Surrogate-model predictions

1. Immm LiC(101) on Pnma Ca3AsN(100): estimated r2SCAN+rVV10 work of separation 1.1 J/m²
2. CaAgAs (10-10) deposited on Li3As (0001): estimated r2SCAN+rVV10 work of separation 1.3 J/m²